Surrogate-model predictions

ML-predicted r2SCAN+rVV10 gives hexagonal C(0001) on a PdCoO2(01-15) substrate a work of separation of 0.78 J m⁻².
ML-predicted r2SCAN+rVV10 predicts that F-43m BeTe(111)A on R-3m NaYS2(0001) has a work of separation of 0.67 J m⁻².
ML-predicted r2SCAN+rVV10 predicts that Cr5B3(101) on a NiMnSb(110) substrate has a work of separation of 3.73 J m⁻².
ML-predicted r2SCAN+rVV10 gives TiSi(001) on a ScGe(010) substrate a work of separation of 2.19 J m⁻².
ML-predicted r2SCAN+rVV10 predicts that Ta5Ge3(110) on a HgIn(01-12) substrate has a work of separation of 2.29 J m⁻².
ML-predicted r2SCAN+rVV10 predicts that ZrMo2(111) on a Pt3Si(11-1) substrate has a work of separation of 5.36 J m⁻².
ML-predicted r2SCAN+rVV10 predicts that Fd-3m PrPt2(111) on R-3m GeSb2Te4(0001) (remark: this method failed a lab check: work of separation) has a work of separation of 1.86 J m⁻².
ML-predicted r2SCAN+rVV10 predicts that Cr3Si(110) on a Zr2Si(001) substrate has a work of separation of 4.56 J m⁻².
ML-predicted r2SCAN+rVV10 gives P63/mmc TaS2(0001) on P41212 TeO2(101) (remark: this method failed a lab check: work of separation) a work of separation of 0.27 J m⁻².
ML-predicted r2SCAN+rVV10 gives Ti5Te4(110) on a NbPd3(112) substrate a work of separation of 1.94 J m⁻².
ML-predicted r2SCAN+rVV10 gives Sr3SnO(110) on a TiTe2(0001) substrate a work of separation of 0.98 J m⁻².
ML-predicted r2SCAN+rVV10 gives Ni(111) on an YOF(01-12) substrate (remark: this method failed a lab check: work of separation) a work of separation of 1.15 J m⁻².
ML-predicted r2SCAN+rVV10 predicts that LaRu2(111) on a TiSi2(010) (Fddd) substrate has a work of separation of 3.49 J m⁻².
ML-predicted r2SCAN+rVV10 predicts that Ge2ON2(010) on an InTaO4(010) substrate has a work of separation of 2.07 J m⁻².
ML-predicted r2SCAN+rVV10 predicts that bcc W(100) on a BaS(100) substrate (remark: this method failed a lab check: work of separation) has a work of separation of 1.43 J m⁻².
ML-predicted r2SCAN+rVV10 gives Ni(111) on a BaSnO3(110) substrate (remark: this method failed a lab check: work of separation) a work of separation of 1.96 J m⁻².
ML-predicted r2SCAN+rVV10 gives TiSi2(021) (Cmcm) on a PtGe(001) substrate a work of separation of 2.23 J m⁻².
ML-predicted r2SCAN+rVV10 predicts that Pm-3m VTc(111) on R-3m PdCoO2(0001) has a work of separation of 5.33 J m⁻².
ML-predicted r2SCAN+rVV10 gives HoS(100) on an YSi(010) substrate a work of separation of 1.19 J m⁻².
ML-predicted r2SCAN+rVV10 gives TiSe2(0001) on an Er2O2Se(0001) substrate (remark: this method failed a lab check: work of separation) a work of separation of 0.37 J m⁻².
ML-predicted r2SCAN+rVV10 gives Pm-3m NdZn(100) on P-3m1 PtSe2(0001) a work of separation of 2.08 J m⁻².
ML-predicted r2SCAN+rVV10 predicts that Hf3Te2(001) on an YB4(001) substrate has a work of separation of 1.13 J m⁻².
ML-predicted r2SCAN+rVV10 gives VH2(111) on a TiB(101) substrate a work of separation of 3.49 J m⁻².
ML-predicted r2SCAN+rVV10 gives HoTl(111) on a Cr2AlC(0001) substrate a work of separation of 3.15 J m⁻².
ML-predicted r2SCAN+rVV10 gives TbZn(110) on a Hf2Si(211) substrate a work of separation of 2.72 J m⁻².
ML-predicted r2SCAN+rVV10 gives TmIn3(110) on a HfW2(110) substrate a work of separation of 3.37 J m⁻².
ML-predicted r2SCAN+rVV10 predicts that TiAl3(101) on a SrCO3(101) substrate (remark: this method failed a lab check: work of separation) has a work of separation of 0.83 J m⁻².
ML-predicted r2SCAN+rVV10 gives Cmcm FeAl6(001) on Pmmn RuB2(100) a work of separation of 3.4 J m⁻².
ML-predicted r2SCAN+rVV10 gives I4/mmm NbPd3(001) on Fd-3m LaRu2(111) a work of separation of 3.32 J m⁻².
ML-predicted r2SCAN+rVV10 predicts that Ni3Si(110) on a Nb5Te4(100) substrate has a work of separation of 2.19 J m⁻².
ML-predicted r2SCAN+rVV10 predicts that Ta5B6(010) on a TiSi2(001) (Cmcm) substrate has a work of separation of 4.09 J m⁻².
ML-predicted r2SCAN+rVV10 gives TaGe2(10-10) on a MgGeN2(100) substrate (remark: this method failed a lab check: work of separation) a work of separation of 2.6 J m⁻².